Task: estimate the ML-r2SCAN meta-GGA result for Tc in W at 800 K.
Answer: ΔG_seg at grain boundaries -0.59 eV